ML-r2SCAN with spin–orbit coupling predicts that La17In4Ge9N33 in #216 has a valence spin splitting of 0.01 meV.
ML-r2SCAN predicts that Sr4MnFeTa2O12 in #131 has a lead of parallel spins over the best other order of -65 meV per magnetic atom.
ML-r2SCAN+rVV10 predicts that VTbSe4 in #31 has a distance to the next conduction band of 0.01 eV.
ML-r2SCAN gives CsRbAgF4 in P21 an elastic constant (C13) of 24 GPa.
ML-r2SCAN shifted to the HSE06 gap predicts that Ba4Ra8CuBrO12 in #63 has an onset of direct absorption at 10 per μm of 4.37 eV.
ML-r2SCAN+rVV10 gives Ba2CaS3 in P-3m1 an electron density of states mass of 1.09 m_e.
ML-r2SCAN predicts that Al7ZnFe14Ag8Pd3 in #6 has a magnetisation of 0.908 T.
ML-r2SCAN gives InAs2Pd9S12 in #164 a mean interband ε2 from 800 to 2500 nm of 17.7.
ML-HSE06 predicts that zinc hexafluorogermanate in #163 has an estimated band gap with spin-orbit coupling of 7.25 eV.
ML-r2SCAN+rVV10 and r2SCAN gives AgLaZnTe3 in #63 a strongest infrared line's intensity of 293 km/mol.
ML-r2SCAN gives YPd4In in F-43m a reflectance (450 nm) of 58.9 %.
ML-r2SCAN+rVV10 gives Rb4PbI6 in #55 an electron mass (along c) of 1.23 m_e.